Estimates for ideal, clean interfaces

Compound, Method, Work of separation W_sep [J/m2]
cubic ZrRu(100) grown on tetragonal In(101), ML-r2SCAN+rVV10, 3.56
I4/mmm TiGa3(112) on R-3m PdCoO2(01-15), ML-r2SCAN+rVV10, 3.09